Values estimated by a neural network for known or invented materials (not calculations).

Q: What does ML-DFT-r2SCAN give for amorphous Si53Sr40La7 oxide (remark: a learned potential made the glass)?
A: The estimated bandgap with tail states is 4.34 eV.

Task: estimate the ML-DFT-r2SCAN result for Hf3Pb2B4 (space group P-6m2).
Answer: estimated energy gap 0.00 eV

Task: estimate the ML-DFT-r2SCAN result for Fr4Al3Cu4BF24 (space group P1).
Answer: estimated energy gap 1.43 eV

Q: What does ML-r²SCAN with HSE06 band edges give for interstitial Na ($\mathrm{Na_{i}}$) in NdPO$_{4}$ (space group I$\bar{4}$) (at the allowed chemical potentials that minimize its formation energy) (remark: further charges may be stable)?
A: The defect formation enthalpy with the Fermi energy at midgap is 1.08 eV.

Task: estimate the ML-HSEsol result for BaZn$_{2}$As$_{2}$ (space group P$\bar{3}$m1) (remark: without LO-TO splitting).
Answer: maximum zone-center phonon frequency (no LO-TO splitting) 196 cm⁻¹

Q: What does ML-r²SCAN+rVV10 with HSE06 band edges give for Pm-3m BaZrO3(110) on I41/amd HfSiO4(100)?
A: The ΔE$_{v}$ (BaZrO$_{3}$ relative to HfSiO$_{4}$) is 0.74 eV.

Q: What does ML-DFT-r2SCAN give for TbYMo$_{2}$W$_{2}$N$_{10}$ (space group C2/m)?
A: The shear modulus G is 49.0 GPa.

Task: estimate the ML-DFT-r2SCAN result for HfZn$_{2}$/InGaP$_{2}$(001).
Answer: areal energy density of the interface 0.01 J/m^2

Task: estimate the ML-r²SCAN+U result for Tl$_{2}$NaFeF$_{6}$ (space group Fm$\bar{3}$m) (temp. 300 K).
Answer: monoisotopic lattice thermal conductivity 0.92 W m⁻¹ K⁻¹

Q: What does an ML model of a learned potential give for glassy GeS$_{3}$?
A: The mass per unit volume is 2.27 g/cm³.

Task: estimate the ML-r²SCAN+rVV10 result for the interface between Ag(001) and bismite-type Bi$_{2}$O$_{3}$($\bar{1}$01) (remark: this method failed a lab check).
Answer: W$_{sep}$ 0.64 J/m^2

Q: What does ML-r²SCAN+rVV10 give for Ba9UP5Br7 (space group C2/m)?
A: The electron effective mass is 2.8 m0.

Q: What does ML-DFT-r2SCAN give for HfPd3In2 (space group P4/mmm)?
A: The enthalpy of formation is -0.63 eV atom⁻¹.

Task: estimate the ML-r²SCAN+rVV10 with HSE06 band edges result for a film of FeP$_{2}$(101) on MgSe(100).
Answer: ΔE$_{v}$ (FeP$_{2}$ relative to MgSe) 0.78 eV

Q: What does ML-DFT (LDA) give for a (11$\bar{2}$2) slab of La$_{3}$GaN$_{2}$ (space group P6$_{3}$/mmc)?
A: The surface energy γ is 0.90 J/m^2.

Task: estimate the ML-r²SCAN+U result for Ra$_{2}$La$_{4}$BePtO$_{10}$ (space group Cmmm).
Answer: enthalpy of formation -3.15 eV atom⁻¹

Task: estimate the ML-DFT-r2SCAN result for a (011) slab of ordered Sn$_{0.5}$Ge$_{0.5}$O$_{2}$ (space group P2/c).
Answer: surface energy γ 1.42 J/m^2

Q: What does ML-r²SCAN+rVV10 give for F-43m VFeSb(110) on P-3m1 BaMg2Bi2(0001) (remark: this method failed a lab check)?
A: The W$_{sep}$ is 1.44 J/m^2.

Q: What does ML-r²SCAN with HSE06 band edges give for V$_{2}$Ga$_{5}$/O-terminated diamond(110) (remark: this method failed a lab check)?
A: The E$_{c}$ − E$_{F}$ at the interface is 3.41 eV.

Q: What does ML-DFT-r2SCAN give for ScGa on AlN(10-10)?
A: The areal energy density of the interface is 1.35 J/m^2.

Task: estimate the ML-DFT-r2SCAN result for a (001) slab of Ni$_{3}$InSnS$_{2}$ (space group C2/m).
Answer: surface energy γ 0.43 J/m^2

Q: What does ML-DFT-r2SCAN give for KZrNi$_{2}$P$_{2}$ (space group P6$_{3}$/mmc)?
A: The shear modulus G is 47.1 GPa.

Task: estimate the ML-DFT-r2SCAN result for Ti$_{3}$W(AsO$_{4}$)$_{6}$ (space group Cc) (temp. 300 K).
Answer: monoisotopic lattice thermal conductivity 1.35 W m⁻¹ K⁻¹

Q: What does ML-DFT-HSE06 give for Sn-site Ga (GaSn) in wurtzstannite Cu$_{2}$ZnSnS$_{4}$ (remark: further charges may be stable)?
A: The (0/-) defect level above the top of the valence band is 0.07 eV.

Task: estimate the ML-DFT (LDA) result for a (103) slab of Zn$_{2}$Se (space group I4/mmm).
Answer: work function 4.57 eV

Q: What does ML-r²SCAN with HSE06 band edges give for a F vacancy (VF) in SrLi$_{4}$MnAg$_{2}$AsF$_{11}$ (space group P2$_{1}$) (remark: further charges may be stable)?
A: The (+/0) defect level above the top of the valence band is 1.92 eV.

Task: estimate the ML-r²SCAN with HSE06's shift result for glassy Si-B-Li-O (cation ratio Si:B:Li = 64:34:2) (remark: a learned potential made the glass; this method failed a lab check).
Answer: estimated optical gap E$_{opt}$ from Tauc extrapolation 8.19 eV

Task: estimate the ML-DFT-PBEsol result for W$_{4}$MnB$_{4}$ (space group C2/m).
Answer: estimated energy gap 0.00 eV

Q: What does ML-DFT-r2SCAN give for LaPd$_{4}$In$_{6}$ (space group P$\bar{6}$m2)?
A: The estimated energy gap is 0.00 eV.

Task: estimate the ML-r²SCAN+rVV10 with HSE06 band edges result for HfSe$_{2}$ monolayer in contact with Pd(111) (remark: this method failed a lab check).
Answer: E$_{c}$ − E$_{F}$ at the interface 0.40 eV

Task: estimate the ML-r²SCAN+rVV10 with HSE06 band edges result for Al(111)/La$_{2}$S$_{3}$(0001) (R$\bar{3}$c) (remark: this method failed a lab check).
Answer: E$_{c}$ − E$_{F}$ at the interface 0.78 eV

Q: What does ML-HSE06 + SOC give for In0.8125Ga0.1875As0.875Sb0.125/In0.875Al0.125As0.375P0.625 on GaSb(001) (remark: this method failed a lab check)?
A: The ΔE$_{v}$ (In$_{0.8125}$Ga$_{0.1875}$As$_{0.875}$Sb$_{0.125}$ relative to In$_{0.875}$Al$_{0.125}$As$_{0.375}$P$_{0.625}$) is 0.29 eV.